Machine-learning estimates, not calculations

According to estimated r²SCAN+rVV10, Ca(001) bonded to YVO₄(110) (remark: this method failed a lab check: a work of adhesion's change between two substrates) has a work of separation W_sep of 1.33 J/m2.
At the estimated r²SCAN+rVV10 level, the InF₃(101̄4) (R3̄c)/CuCl(110) (F4̄3m) interface shows a work of separation W_sep of 0.69 J/m2.
At the estimated r²SCAN+rVV10 level, Pm-3m YAg(110) on P63/mmc AuSn(10-11) shows a work of separation W_sep of 2.31 J/m2.
At the estimated r²SCAN+rVV10 level, the Cr(100) (Im3̄m)/Ag₂BaS₂(0001) (P3̄m1) interface (remark: this method failed a lab check: work of separation) shows a work of separation W_sep of 1.77 J/m2.
At the estimated r²SCAN+rVV10 level, the ZnS(110) (F4̄3m)/Y₂MoO₆(110) (C2/c) interface shows a work of separation W_sep of 0.37 J/m2.
At the estimated r²SCAN+rVV10 level, the CoPt(001) (P4/mmm)/Nb₂Se(001) (C2/m) interface shows a work of separation W_sep of 2.57 J/m2.
At the estimated r²SCAN+rVV10 level, the Mo₃Ga(110) (Pm3̄n)/LaRh(010) (Cmcm) interface shows a work of separation W_sep of 2.87 J/m2.
According to estimated r²SCAN+rVV10, the TaNi₂(110) (I4/mmm)/ZnS(110) (F4̄3m) interface (remark: this method failed a lab check: work of separation) has a work of separation W_sep of 1.95 J/m2.
According to estimated r²SCAN+rVV10, the TaSi₂(101̄1) (P6₄22)/Al(110) (Fm3̄m) interface has a work of separation W_sep of 2.34 J/m2.
According to estimated r²SCAN+rVV10, the YSi(001) (Cmcm)/TiAl(110) (P4/mmm) interface has a work of separation W_sep of 2.21 J/m2.
According to estimated r²SCAN+rVV10, the Ru(101̄0) (P6₃/mmc)/AuBr(001) (P4₂/ncm) interface (remark: this method failed a lab check: work of separation) has a work of separation W_sep of 1.02 J/m2.
At the estimated r²SCAN+rVV10 level, Pm-3m Sc3InN(110) on Pnma NdRhO3(100) (remark: this method failed a lab check: work of separation) shows a work of separation W_sep of 4 J/m2.
At the estimated r²SCAN+rVV10 level, the Bi₂MgO₆(110) (P4₂/mnm)/AlF₃(101̄4) (R3̄c) interface shows a work of separation W_sep of 1.32 J/m2.
According to estimated r²SCAN+rVV10, the NbB₂(0001) (P6/mmm)/Ti₃InN(110) (Pm3̄m) interface has a work of separation W_sep of 6.07 J/m2.
According to estimated r²SCAN+rVV10, P63/mmc Tm(0001) on I41/amd TbVO4(100) (remark: this method failed a lab check: work of separation) has a work of separation W_sep of 2.87 J/m2.
According to estimated r²SCAN+rVV10, Fm-3m K2SiF6(111) on P4/nmm AgLaOS(001) has a work of separation W_sep of 0.39 J/m2.